Approximate values from a learned model for possibly hypothetical materials (not calculations):

Compound & Space group & Case & Theory & Result \\
\hline
monoclinic Ga3In6Zn(10-2) & P2_1/c, No. 14 & - & ML-RPBE & adsorption energy of OH by RPBE 0.0 eV \\
orthorhombic WAgAl5Sc2(021) & Cmmm, No. 65 & - & ML-r²SCAN & adsorption energy of H2O by r2SCAN -0.8 eV \\
cubic Ga7V(111) & Fm-3m, No. 225 & - & ML-RPBE & adsorption energy of H by RPBE 0.2 eV \\
Cr5Ge3 & P63/mcm & (10-12) surface & ML-r²SCAN & adsorption energy of N by r2SCAN -0.9 eV \\